Estimates from a network trained on simulations (not simulated directly).

We ran ML-r2SCAN with HSE06 band edges on Zn-site As in wurtz-kesterite CZSiS (in the growth limit that most favours this defect) (remark: further charges may be stable) and found that its formation energy for EF in the middle of the band gap is 1.7 eV.